Estimated by a model fitted to DFT

ML-r2SCAN+rVV10 run on Ta(110) on a bixbyite-type Y₂O₃(110) substrate (remark: this method failed a lab check: a work of adhesion's change between two substrates) finished: work of separation = 1.82 J m⁻²
ML-r2SCAN+rVV10 run on P4̄2₁c Pd₄S(001) with a Pnma NiSi(001) overlayer finished: work of separation = 4.17 J m⁻²
ML-r2SCAN+rVV10 run on Ru(0001) on a FeSi-type CoSi(110) substrate (remark: this method has passed no lab check, and failed one on pairs that react) finished: work of separation = 4.09 J m⁻²
ML-r2SCAN+rVV10 run on Cmcm TaB(001) with a C2/m TiO(001) overlayer finished: work of separation = 3.04 J m⁻²